Estimates for ideal, clean interfaces

Within ML-r²SCAN+rVV10, the Mo(110)–spinel-structured MgAl2O4(001) interface (remark: this method failed a lab check: a work of adhesion's change between two substrates) is found to have a work of separation of 1.2 J/m².
Within ML-r²SCAN+rVV10, ZrIr3(111) on top of SrPd5(0001) is found to have a work of separation of 4.3 J/m².
Within ML-r²SCAN+rVV10, Fm-3m HoTe(100) on R-3c Ti2O3(0001) is found to have a work of separation of 1.6 J/m².
P21/c PrCuS2(001) on Fm-3m GeTe(111) was studied in ML-r²SCAN+rVV10, where its work of separation equals 0.6 J/m².
Within ML-r²SCAN+rVV10, SrMoO4(001) on top of MgS(100) is found to have a work of separation of 1 J/m².
Within ML-r²SCAN+rVV10, Zn2V2O7(110) on top of PrNbO4(22-1) is found to have a work of separation of 1.6 J/m².
Within ML-r²SCAN+rVV10, Nb3Ge(100) on top of TiSi2(010) [Cmcm] is found to have a work of separation of 4 J/m².
V3Ge(110) on top of Si(110) was studied in ML-r²SCAN+rVV10 (remark: this method failed a lab check: work of separation), where its work of separation equals 4.9 J/m².
Within ML-r²SCAN+rVV10, monoclinic MoO2(100) on top of AlAs(110) (remark: this method failed a lab check: work of separation) is found to have a work of separation of 1.2 J/m².
HfPdSn(110) on top of CaF2(110) was studied in ML-r²SCAN+rVV10, where its work of separation equals 1 J/m².
Within ML-r²SCAN+rVV10, ScB2(10-11) on top of Ti6Ge5(011) is found to have a work of separation of 3 J/m².
Within ML-r²SCAN+rVV10, Pbcn Mo2C(010) on P42/mnm Ti2N(111) is found to have a work of separation of 4.6 J/m².
Pm-3n W(110) on Fm-3m Rb2TeCl6(110) was studied in ML-r²SCAN+rVV10 (remark: this method failed a lab check: work of separation), where its work of separation equals 2.2 J/m².
Within ML-r²SCAN+rVV10, Fm-3m NdTe(100) on F-43m InSb(110) (remark: this method failed a lab check: work of separation) is found to have a work of separation of 0.9 J/m².
Within ML-r²SCAN+rVV10, CoSi2(111) on top of cubic C(111) (remark: this method failed a lab check: work of separation) is found to have a work of separation of 4.8 J/m².
Within ML-r²SCAN+rVV10, P4/mmm TiAl(101) on F-43m YPtSb(100) (remark: this method failed a lab check: work of separation) is found to have a work of separation of 2.1 J/m².
Ni3Se2(01-12) on top of Sr3SiO(100) was studied in ML-r²SCAN+rVV10 (remark: this method failed a lab check: work of separation), where its work of separation equals 1.5 J/m².
IrO2(110) on top of ScVO4(110) was studied in ML-r²SCAN+rVV10 (remark: this method failed a lab check: work of separation), where its work of separation equals 1.6 J/m².
the Ag(111)–CrB-structured NbB(111) interface was studied in ML-r²SCAN+rVV10 (remark: this method has passed no lab check, and failed one on pairs that react), where its work of separation equals 2.5 J/m².
Mg2Si(110) on top of InGaSb2(100) [zincblende (110)] was studied in ML-r²SCAN+rVV10, where its work of separation equals 1.4 J/m².
P6/mmm YCo5(11-21) on R-3m KNdS2(0001) was studied in ML-r²SCAN+rVV10 (remark: this method failed a lab check: work of separation), where its work of separation equals 0.5 J/m².
Within ML-r²SCAN+rVV10, P63/mmc Hf(10-10) on Pm-3m YbIn(100) is found to have a work of separation of 2.8 J/m².
Within ML-r²SCAN+rVV10, Y3Ge5(011) on top of InN(10-10) (remark: this method failed a lab check: work of separation) is found to have a work of separation of 2 J/m².
Within ML-r²SCAN+rVV10, Ba2CaWO6(112) on top of NiFe2O4(100) [spinel (110)] is found to have a work of separation of 2.8 J/m².